Estimates for ideal, clean interfaces

We ran ML-predicted r2SCAN+rVV10 on CoAl(110)/rutile-structured SiO2(100) (remark: this method failed a lab check: a work of adhesion's change between two substrates) and found that its work of separation W_sep is 0.44 J/m².